Crystal  Symmetry  System  Method  Remark  Result
orthorhombic Ho2Pt  Pnma  (001) facet  ML-RPBE  -  adsorption energy of N by RPBE -1.98 eV
La0.52Mg0.33Si0.15O1.41 glass  -  -  an ML model of a learned potential  -  density 4.99 g/cm³
P-31m CdAs2O6(10-11) on P63/mmc Na3As(0001)  -  -  ML-r2SCAN+rVV10  this method failed a lab check  work of separation 1.23 J/m²
NiAl (110) (Pm-3m) on a TaN (100) (Fm-3m) substrate, fit 2  -  -  ML-r2SCAN+rVV10  this method failed a lab check  work of separation 2.28 J/m²
ScAuSn  F-43m  Ba on Au's site, in the growth that favours it most  ML-r2SCAN with HSE06 band edges  further charges may be stable  formation energy with Fermi level in mid gap 5.85 eV
hexagonal Sc4Mo5Ge9  P-6m2  -  ML-r2SCAN meta-GGA  -  phonon-limited resistivity at 300 K 126 μΩ cm
tetragonal CsCd4As3  P4/mmm  arsenic-on-cadmium antisite (As_Cd)  ML-r2SCAN with HSE06 band edges  further charges may be stable  transition level above valence band (0/-1) 0.63 eV
As0.14Se0.76S0.1 glass  -  -  ML-r2SCAN meta-GGA  a learned potential made the glass  static dielectric constant 8.6
hexagonal Cs2Ni3Te4  P6_3/mmc  T = 300 K  ML-r2SCAN+rVV10  -  isotopically pure lattice thermal conductivity 1.35 W/(m K)
monoclinic W4GeP3  Pm  (100) facet  ML-r2SCAN meta-GGA  -  work function 4.91 eV
Cu (001) bonded to FeB-structured ZrSi (111)  -  -  ML-r2SCAN+rVV10  this method failed a lab check  work of separation 3.03 J/m²
orthorhombic ScTiGa8Ag10  Amm2  -  ML-r2SCAN meta-GGA  -  plasma frequency 3.71 eV